| Crystal | Theory | Ev(SrSe) - Ev(TlI) [eV] |
|---|---|---|
| SrSe(100) [Fm-3m]/TlI(001) [Cmcm] heterojunction | ML-r2SCAN+rVV10 with HSE06 band edges | 0.2 |